Machine-learning estimates, not calculations

- Fm-3m Ir(110) with a Pm-3m HoTl(111) overlayer: estimated r2SCAN+rVV10 work of separation 4.46 J/m²
- Ir(111) on Ti-ended Ti2SC(0001) (211 MAX structure): estimated r2SCAN+rVV10 (remark: this method has passed no lab check, and failed one on pairs that react) work of separation 5.93 J/m²
- Pm-3m LuPd(110) with a P6_3/mmc Ru2B3(10-12) overlayer: estimated r2SCAN+rVV10 work of separation 3.69 J/m²
- I4/mmm BaO2(001) with a P-3m1 Ta2C(0001) overlayer: estimated r2SCAN+rVV10 (remark: this method failed a lab check: work of separation) work of separation 5.88 J/m²